Estimates from a network trained on simulations:

According to ML-r2SCAN meta-GGA, amorphous Sc54Si27Ta13Mg6 oxide (remark: a learned potential made the glass) has a per-atom formation energy of -3.29 eV atom⁻¹.
At the ML-r2SCAN meta-GGA level, a-Ta0.5Si0.39Y0.11O2.195 (remark: a learned potential made the glass) shows a per-atom formation energy of -3.03 eV atom⁻¹.
According to ML-r2SCAN meta-GGA, amorphous Sb40Sc28Al28Y4 oxide (remark: a learned potential made the glass) has a per-atom formation energy of -2.71 eV atom⁻¹.
At the ML-r2SCAN meta-GGA level, amorphous Si65Y28Sr7 oxynitride with 9% N (remark: a learned potential made the glass) shows a per-atom formation energy of -3.01 eV atom⁻¹.
At the ML-r2SCAN+D3 level, amorphous As12Ge14Sb7Se67 (remark: a learned potential made the glass) shows a per-atom formation energy of -0.11 eV atom⁻¹.
According to ML-r2SCAN+D3, amorphous Si27Se73 (remark: a learned potential made the glass) has a per-atom formation energy of -0.31 eV atom⁻¹.
According to ML-r2SCAN meta-GGA, a-Si0.54La0.31Y0.15OxNy (N/(N+O) = 0.11) (remark: a learned potential made the glass) has a per-atom formation energy of -3.12 eV atom⁻¹.
At the ML-r2SCAN+D3 level, a-Ga28Se13Te59 (remark: a learned potential made the glass) shows a per-atom formation energy of -0.20 eV atom⁻¹.
At the ML-r2SCAN meta-GGA level, amorphous Si85Mg15 oxynitride with 37% N (remark: a learned potential made the glass) shows a per-atom formation energy of -2.14 eV atom⁻¹.
According to ML-r2SCAN+D3, a-As17Se7Si12Te64 (remark: a learned potential made the glass) has a per-atom formation energy of 0.05 eV atom⁻¹.
According to ML-r2SCAN+D3, amorphous As27Ga2S71 (remark: a learned potential made the glass) has a per-atom formation energy of -0.03 eV atom⁻¹.
According to ML-r2SCAN meta-GGA, a-La0.6Ti0.24Si0.16O1.7 (remark: a learned potential made the glass) has a per-atom formation energy of -3.43 eV atom⁻¹.
According to ML-r2SCAN+D3, amorphous Ge53Se47 (remark: a learned potential made the glass) has a per-atom formation energy of -0.09 eV atom⁻¹.
At the ML-r2SCAN meta-GGA level, a-Si0.55Al0.33Y0.12OxNy (N/(N+O) = 0.22) (remark: a learned potential made the glass) shows a per-atom formation energy of -2.62 eV atom⁻¹.
At the ML-r2SCAN meta-GGA level, a-Si0.83Nb0.13Y0.04OxNy (N/(N+O) = 0.33) (remark: a learned potential made the glass) shows a per-atom formation energy of -2.22 eV atom⁻¹.
According to ML-r2SCAN+D3, a-Ge32S27Se5Si36 (remark: a learned potential made the glass) has a per-atom formation energy of -0.18 eV atom⁻¹.